Within ML-r²SCAN+rVV10 with HSE06 band edges, the Ag (111)/RbSmSe2 (0001) contact (remark: this method failed a lab check; 4f levels left out) is found to have an n-type barrier height of 2.52 eV.
Within ML-r²SCAN+U, FeGa3O6 [P-1, triclinic] is found to have an effective mass of electrons of 13.3 mₑ.
Within ML-r²SCANh, Li2Zr7PbO16 [P-1, triclinic] is found to have a static relative permittivity of 23.7.
Within ML-r2SCAN, LaCo2SnP [P4/nmm, tetragonal] is found to have an estimated energy band gap of 0.00 eV.
Within ML-r²SCAN+rVV10, Pm-3m YAg(100) on F-43m GaP(110) (remark: this method failed a lab check) is found to have a work of separation per unit area of 2.49 J/m2.
Within ML-r²SCAN+rVV10, KCdGeP2 [P-1] is found to have an effective mass of electrons of 0.53 mₑ.
amorphous Mo69B28Si3 was studied in ML-r2SCAN (remark: a learned potential made the glass; the modulus is about 15% above a fully relaxed glass's), where its modulus of elasticity equals 238 GPa.
Ba3Ta6Si4O26 [P-62m] was studied in ML-r2SCAN, where its effective mass of electrons equals 1.01 mₑ.
Tl in Au at 800 K was studied in ML-r2SCAN, where its free energy of solute segregation to grain boundaries equals -0.37 eV.
the Ti (0001)/Si3N4 (10−10) (α-silicon nitride type) interface was studied in ML-r²SCAN+rVV10 with HSE06 band edges, where its n-type barrier height equals 3.22 eV.
Mg4RhO6 [R-3c, rhombohedral] was studied in ML-HSE06, where its estimated energy band gap equals 1.23 eV.
Within ML-r2SCAN, neutral v_Pt in LaZr2Pt [P42/nbc, tetragonal] (Pt-rich) is found to have an E_f of 3.79 eV.
BaMnO2 [Pnma] was studied in ML-r²SCAN+U (remark: without LO-TO splitting), where its ω_max(Γ) equals 584 cm-1.
The (001) surface of SrAu [Pnma] was studied in ML-r2SCAN, where its vacuum work function equals 2.60 eV.
Within ML-r2SCAN, Ag2TlLaF6 [Cm] is found to have a hole effective mass of 4.4 mₑ.
amorphous Hf0.74Sr0.26O1.079N0.441 was studied in ML-r²SCAN+rVV10 (remark: a learned potential made the glass), where its modulus of elasticity equals 115 GPa.
Within ML-r2SCAN, the (11-20) surface of Mo7Ni [R-3m] is found to have a γ_surf of 2.87 J/m2.
amorphous 80.2Nb2O5–19.8HfO2 (mol%) was studied in ML-r²SCAN+rVV10 (remark: a learned potential made the glass), where its modulus of elasticity equals 70 GPa.
Ge_As in silicon diarsenide [Pbam, orthorhombic] was studied in ML-r²SCAN+rVV10 with HSE06 band edges (remark: further charges may be stable), where its (0/−1) level relative to the valence band maximum equals 0.46 eV.
The (01-15) surface of Ra2Ru2O7 [R-3m] was studied in ML-r2SCAN, where its γ_surf equals 0.78 J/m2.
Zr2Ir2BiAs [Pm] (temperature: 300) was studied in ML-r²SCAN+rVV10, where its mean κ_lat at 300 K with no phonon–isotope scattering (r2SCAN phonon BTE) equals 10.5 W/m-K.
Ca2Cd2TeSe3 [C2, monoclinic] was studied in ML-HSEsol, where its estimated energy band gap equals 2.65 eV.
the DyBi2Ge2(100) surface [I4/mmm, tetragonal] was studied in ML-r2SCAN, where its vacuum work function equals 4.08 eV.
the junction between GaAs0.5Sb0.5 and InAs, pseudomorphic on In0.625Al0.375As(001) was studied in ML-HSE06+SOC (remark: this method failed a lab check), where its valence band offset Ev(GaAs0.5Sb0.5) − Ev(InAs) equals 0.27 eV.